Neural-network predictions

Formula & Theory & Remark & Young modulus [GPa] \\
\hline
amorphous Ti58Nb22La20 oxide & ML-r²SCAN+rVV10 & a learned potential made the glass & 102 \\
amorphous niobium-silicon-sulfur (42 at.% Nb, 41 at.% Si and 17 at.% S) & ML-r²SCAN+rVV10 & a learned potential made the glass & 150 \\
a-C:H (7 at.% H, mass density 2.771 g cm⁻³) & ML-r²SCAN+rVV10 & a learned potential made the glass & 527 \\
amorphous As40Ga33Se11S16 & ML-r²SCAN+rVV10 & a learned potential made the glass & 47.3 \\
a-Zr-Al-La-O (cation ratio Zr:Al:La = 36:35:29) & ML-r²SCAN+rVV10 & a learned potential made the glass & 113 \\
a-Si-Ca-Al-B-O (cation ratio Si:Ca:Al:B = 57:18:15:10) & ML-r²SCAN+rVV10 & a learned potential made the glass & 66 \\
a-Bi-In-W-O (cation ratio Bi:In:W = 40:38:22) & ML-r²SCAN+rVV10 & a learned potential made the glass & 58 \\
a-Al-Sr-Hf-La-O (cation ratio Al:Sr:Hf:La = 50:25:16:9) & ML-r²SCAN+rVV10 & a learned potential made the glass & 95 \\
amorphous magnesium-antimony-selenium-sulfur (15 at.% Mg, 23 at.% Sb, 34 at.% Se and 28 at.% S) & ML-r²SCAN+rVV10 & a learned potential made the glass & 26.0 \\
cobalt-yttrium-boron metallic glass (65 at.% Co, 14 at.% Y and 21 at.% B) & ML-r²SCAN & a learned potential made the glass; the modulus is about 15% above a fully relaxed glass's & 130 \\
amorphous germanium-antimony-sulfur (32 at.% Ge, 21 at.% Sb and 47 at.% S) & ML-r²SCAN+rVV10 & a learned potential made the glass & 29.1 \\
amorphous Ge77Al23 oxide & ML-r²SCAN+rVV10 & a learned potential made the glass & 56 \\